* TiAl(101) on LaInO3(100) (orthorhombic perovskite structure): ML-r²SCAN+rVV10 with HSE06 band edges n-type SBH 0.66 eV
* Au (001) coating on La-terminated X1 oxyorthosilicate-type La2SiO5 (010): ML-r²SCAN+rVV10 with HSE06 band edges n-type SBH 3.25 eV
* Fe (110) coating on wurtzite-type BeO (11−20): ML-r²SCAN+rVV10 with HSE06 band edges n-type SBH 4.96 eV
* Pt3Sn (111) coating on orthorhombic perovskite-type CaTiO3 (100): ML-r²SCAN+rVV10 with HSE06 band edges n-type SBH 0.54 eV
* Fe (110) coating on sinoite-type Si2N2O (110): ML-r²SCAN+rVV10 with HSE06 band edges n-type SBH 3.89 eV
* Ca (001) coating on zircon-type YPO4 (100): ML-r²SCAN+rVV10 with HSE06 band edges n-type SBH 2.17 eV
* Rh(111) on Li3PO4(010) (lithiophosphate structure): ML-r²SCAN+rVV10 with HSE06 band edges n-type SBH 4.51 eV
* CuAu (101) coating on rhombohedral perovskite-type LaAlO3 (11−20): ML-r²SCAN+rVV10 with HSE06 band edges n-type SBH 1.83 eV
* Li(110) on PbO(001) (litharge structure): ML-r²SCAN+rVV10 with HSE06 band edges n-type SBH 0.20 eV
* Rh (001) coating on Mg-terminated cubic perovskite-type KMgF3 (001): ML-r²SCAN+rVV10 with HSE06 band edges n-type SBH 4.88 eV
* Ag (001) coating on cubic perovskite-type KMgF3 (110): ML-r²SCAN+rVV10 with HSE06 band edges n-type SBH 3.33 eV
* Al (001) coating on Hf-terminated orthorhombic perovskite-type SrHfO3 (010): ML-r²SCAN+rVV10 with HSE06 band edges n-type SBH 1.74 eV
* Sn (100) coating on pseudobrookite-type Ta3N5 (110): ML-r²SCAN+rVV10 with HSE06 band edges n-type SBH 0.25 eV
* Ta(110) on SrHfO3(001) (orthorhombic perovskite structure): ML-r²SCAN+rVV10 with HSE06 band edges n-type SBH 1.29 eV
* Sn (100) coating on delafossite-type CuAlO2 (01−12): ML-r²SCAN+rVV10 with HSE06 band edges n-type SBH 1.56 eV
* CoAl(110) on TiO2(101) (anatase structure): ML-r²SCAN+rVV10 with HSE06 band edges n-type SBH 0.14 eV